Predictions of a model fitted to DFT for known or invented materials

When NbVSb (Pm) is calculated with ML-DFT (PBEsol), the G is 59 GPa.

When a Ga substitutional on Si (GaSi) in SiO₂ (silica) (P3₂21) is calculated with an ML model of the study of a defect (r2SCAN, against HSE06's band edges) (remark: further charges may be stable), the mid-gap defect formation energy in the most favourable chemical-potential limit is 0.7 eV.

When As vacancy diffusion in Sr₁₀As₂S₇ (P2₁/c) (ion charge: 1, path: the easiest) is calculated with ML-r2SCAN on a learned potential's paths, the migration energy is 2.1 eV.

When Tl₂BeSnTe₄ (I-42m) is calculated with ML-r2SCAN+rVV10, the average electron effective mass is 0.3 m0.

When Zr₃Ta₅Pt₂Au₅ (P4/nmm) is calculated with ML-DFT (r2SCAN), the ΔHf is -0.5 eV atom⁻¹.

When BaAl4Te7 (Pmn21) is calculated with ML-r2SCAN+rVV10, the effective hole mass is 1.1 m0.

When the tungsten(110)/tin dioxide (101) interface is calculated with ML-r2SCAN+rVV10 with HSE06 band edges, the Schottky barrier height for electrons is -0.3 eV.

We ran ML-r2SCAN+rVV10 on YNb₄Te₄ (I4/m) and found that its G is 38 GPa.

We ran ML-DFT (r2SCAN) on C₁₄H₂₂N₈O₁₂ (P-1) and found that its effective hole mass is 17 m0.

When Zn₂HfGeO₆ (C2/m) is calculated with ML-DFT (r2SCAN), the ΔHf is -2.3 eV atom⁻¹.

When BaPt₂O₅ (P-1) is calculated with ML-r2SCAN+U, the effective hole mass is 2.6 m0.

When a Zn interstitial defect (Znᵢ) in Mg₄Se₃S (Pmn2₁) (in the growth that favours it most) is calculated with ML-r2SCAN+rVV10 with HSE06 band edges (remark: further charges may be stable), the formation energy with the Fermi level at midgap is 1.6 eV.